Estimated by a model fitted to DFT

According to ML-estimated r2SCAN+rVV10, P6_3/mmc Hf (10-10)/R-3m B6P (10-11) (remark: this method failed a lab check: work of separation) has a work of separation of 4.77 J/m².